Learned estimates of DFT results for possibly hypothetical materials (not first-principles results):

We ran ML-r2SCAN meta-GGA on a-FeYSiB (atomic ratio Fe:Y:Si:B = 67:11:9:13) (remark: a learned potential made the glass) and found that its formation energy per atom is -0.03 eV/atom.
We ran ML-r²SCAN+rVV10 on amorphous Co50Zr35As15 oxide (remark: a learned potential made the glass) and found that its formation energy per atom is -2.54 eV/atom.
When melt-quenched amorphous Hf$_{25.4}$Al$_{7.8}$Ba$_{2.1}$O$_{64.7}$ is calculated with ML-r²SCAN+rVV10 (remark: a learned potential made the glass), the formation energy per atom is -3.62 eV/atom.
When amorphous Si76Al24 oxynitride with 6% N is calculated with ML-r²SCAN+rVV10 (remark: a learned potential made the glass), the formation energy per atom is -2.86 eV/atom.
When melt-quenched amorphous Zn$_{24}$Ga$_{14}$Sn$_{5.7}$O$_{56.3}$ is calculated with ML-r²SCAN+rVV10 (remark: a learned potential made the glass), the formation energy per atom is -1.74 eV/atom.
When melt-quenched amorphous Si$_{32.2}$B$_{1.3}$O$_{66.4}$ is calculated with ML-r²SCAN+rVV10 (remark: a learned potential made the glass), the formation energy per atom is -2.95 eV/atom.
When amorphous Al91Hf9 oxynitride with 50% N is calculated with ML-r²SCAN+rVV10 (remark: a learned potential made the glass), the formation energy per atom is -2.27 eV/atom.
When amorphous La51Au28Mg21 oxide is calculated with ML-r²SCAN+rVV10 (remark: a learned potential made the glass), the formation energy per atom is -2.82 eV/atom.
We ran ML-r²SCAN+rVV10 on melt-quenched amorphous AsTeSe (atomic ratio As:Te:Se = 21:7:72) (remark: a learned potential made the glass) and found that its formation energy per atom is 0.04 eV/atom.
We ran ML-r²SCAN+rVV10 on amorphous Te85Al15 oxide (remark: a learned potential made the glass) and found that its formation energy per atom is -1.35 eV/atom.
When amorphous Si54Ca20La16B10 oxynitride with 23% N is calculated with ML-r²SCAN+rVV10 (remark: a learned potential made the glass), the formation energy per atom is -2.72 eV/atom.
When melt-quenched amorphous In$_{26.6}$Mg$_{14.1}$Ga$_{2.1}$O$_{57.2}$ is calculated with ML-r²SCAN+rVV10 (remark: a learned potential made the glass), the formation energy per atom is -2.08 eV/atom.
When a-ZnBi (atomic ratio Zn:Bi = 84:16) is calculated with ML-r²SCAN+rVV10 (remark: a learned potential made the glass), the formation energy per atom is 0.12 eV/atom.
We ran ML-r²SCAN+rVV10 on melt-quenched amorphous Si–Al–O–N (29.5 at.% Si, 7.4 at.% Al, 49.2 at.% O and 13.9 at.% N) (remark: a learned potential made the glass) and found that its formation energy per atom is -2.50 eV/atom.
When melt-quenched amorphous GeTeSeS (atomic ratio Ge:Te:Se:S = 23:32:22:23) is calculated with ML-r²SCAN+rVV10 (remark: a learned potential made the glass), the formation energy per atom is -0.11 eV/atom.
We ran ML-r²SCAN+rVV10 on Ta₂O₅-doped SnO₂ glass (7 mol% Ta₂O₅) (remark: a learned potential made the glass) and found that its formation energy per atom is -1.91 eV/atom.